Rough figures, taken from calculations and perturbed at random.

According to approximate HSE06 + SOC, the ΔEc (In₀.₇₅Al₀.₂₅Sb relative to In₀.₈₁₂₅Ga₀.₁₈₇₅Sb) for In0.8125Ga0.1875Sb/In0.75Al0.25Sb on In0.8125Ga0.1875Sb(110) equals 0.2 eV.
For reference, the approximate HSE06 + SOC ΔEc (In₀.₉₃₇₅Al₀.₀₆₂₅P relative to InAs₀.₇₅P₀.₂₅) for InAs0.75P0.25/In0.9375Al0.0625P on In0.625Al0.375As(110) is 0.58 eV.
Approximate HSE06 + SOC ΔEc (InAs₀.₃₇₅P₀.₆₂₅ relative to In₀.₂₅Ga₀.₇₅As) for the InGaAs (25% In)/InAsP (62.5% P) heterojunction (substrate: GaAs₀.₅₆₂₅Sb₀.₄₃₇₅(001)): about 0.16 eV.
Using approximate HSE06 + SOC, we find that the ΔEc (Ge relative to Si₀.₁₂₅Ge₀.₈₁₂₅Sn₀.₀₆₂₅) for the Si₀.₁₂₅Ge₀.₈₁₂₅Sn₀.₀₆₂₅/Ge heterojunction (substrate: Ge(001)) is -0.04 eV.
With exchange and correlation described by approximate dielectric-dependent hybrid + SOC, the ΔEc (NaTaO₃ relative to KNbO₃) for KNbO3/NaTaO3 on SrTiO3(001) (remark: this method failed a lab check: barrier for electrons) is 1.05 eV.
This section concerns Ge/Zn0.5Mg0.5S0.625Te0.375 on Ge(110) (remark: this method failed a lab check: barrier for electrons), whose ΔEc (Zn₀.₅Mg₀.₅S₀.₆₂₅Te₀.₃₇₅ relative to Ge) in approximate HSE06 + SOC is 0.5 eV.
Here the ΔEc (Al₀.₈₁₂₅Ga₀.₁₈₇₅As relative to In₀.₁₈₇₅Al₀.₈₁₂₅As) for the InAlAs (18.75% In)/AlGaAs (81.25% Al) heterojunction (substrate: GaP₀.₅Sb₀.₅(001)) is given by approximate HSE06 + SOC as about -0.09 eV.
As for the MgSeTe (18.75% Te)/GaSb heterojunction (substrate: GaSb(110)) (remark: this method failed a lab check: barrier for electrons), the ΔEc (GaSb relative to MgSe₀.₈₁₂₅Te₀.₁₈₇₅) with approximate HSE06 + SOC comes out at about -0.3 eV.
Approximate HSE06 + SOC puts the ΔEc (Zn₀.₀₆₂₅Cd₀.₉₃₇₅S₀.₉₃₇₅Se₀.₀₆₂₅ relative to MgS₀.₃₇₅Se₀.₆₂₅) for the MgSSe (62.5% Se)/Zn₀.₀₆₂₅Cd₀.₉₃₇₅S₀.₉₃₇₅Se₀.₀₆₂₅ heterojunction (substrate: InP(001)) at -1.04 eV.
For the AlGaAs (62.5% Al)/Al₀.₆₂₅Ga₀.₃₇₅As₀.₈₇₅Sb₀.₁₂₅ heterojunction (substrate: GaAs(001)), we find the approximate HSE06 + SOC ΔEc (Al₀.₆₂₅Ga₀.₃₇₅As₀.₈₇₅Sb₀.₁₂₅ relative to Al₀.₆₂₅Ga₀.₃₇₅As) to be about 0.1 eV.
Note on the InGaAs (81.25% In)/AlSb heterojunction (substrate: GaSb(001)): ΔEc (AlSb relative to In₀.₈₁₂₅Ga₀.₁₈₇₅As) with approximate HSE06 + SOC is 1.40 eV.
Result for the Na₀.₅Ag₀.₅NbO₃/KTa₀.₇₅Nb₀.₂₅O₃ heterojunction (substrate: Na₀.₅Ag₀.₅NbO₃(001)) (remark: this method failed a lab check: barrier for electrons), approximate dielectric-dependent hybrid + SOC level, ΔEc (KTa₀.₇₅Nb₀.₂₅O₃ relative to Na₀.₅Ag₀.₅NbO₃): 0.1 eV.
The entry for the ZnSSe (87.5% Se)/Ge heterojunction (substrate: Ge(110)) (remark: this method failed a lab check: barrier for electrons) records the approximate HSE06 + SOC ΔEc (Ge relative to ZnS₀.₁₂₅Se₀.₈₇₅) as 0.2 eV.
For the MgSSe (50% Se)/CdS heterojunction (substrate: InP(001)), the ΔEc (CdS relative to MgS₀.₅Se₀.₅) at the approximate HSE06 + SOC level of theory is -1.22 eV.
[approximate HSE06 + SOC] The ΔEc (In₀.₁₈₇₅Al₀.₈₁₂₅P₀.₀₆₂₅Sb₀.₉₃₇₅ relative to Zn₀.₁₂₅Cd₀.₈₇₅Se₀.₈₇₅Te₀.₁₂₅) for the Zn₀.₁₂₅Cd₀.₈₇₅Se₀.₈₇₅Te₀.₁₂₅/In₀.₁₈₇₅Al₀.₈₁₂₅P₀.₀₆₂₅Sb₀.₉₃₇₅ heterojunction (substrate: GaSb(110)) (remark: this method failed a lab check: barrier for electrons) is about 1.15 eV.
